Estimates for ideal, clean interfaces

tetragonal Hf2Si(211)/orthorhombic V2MoO8(010) by ML-predicted r²SCAN+rVV10 (remark: this method failed a lab check: work of separation) -> ideal work of separation (W_sep) 3.9 J m⁻²
C49 ZrSi2(021)/face-centered cubic Pt(100) by ML-predicted r²SCAN+rVV10 -> ideal work of separation (W_sep) 4.89 J m⁻²
cubic LuRh2(111)/cuprite Cu2O(111) by ML-predicted r²SCAN+rVV10 (remark: this method failed a lab check: work of separation) -> ideal work of separation (W_sep) 3.28 J m⁻²
tetragonal W2B(001)/hexagonal Hf(0001) by ML-predicted r²SCAN+rVV10 -> ideal work of separation (W_sep) 5.33 J m⁻²
hexagonal TaB2(10-12)/cubic Ge(100) by ML-predicted r²SCAN+rVV10 (remark: this method failed a lab check: work of separation) -> ideal work of separation (W_sep) 2.65 J m⁻²
P63/mmc BN(0001) on F-43m ZrCoBi(110) by ML-predicted r²SCAN+rVV10 -> ideal work of separation (W_sep) 0.41 J m⁻²
hexagonal Nb2AlC(0001)/hexagonal Tb(10-11) by ML-predicted r²SCAN+rVV10 -> ideal work of separation (W_sep) 3 J m⁻²
triclinic In4Sn3O12(01-1)/trigonal SrMg2N2(0001) by ML-predicted r²SCAN+rVV10 -> ideal work of separation (W_sep) 2.19 J m⁻²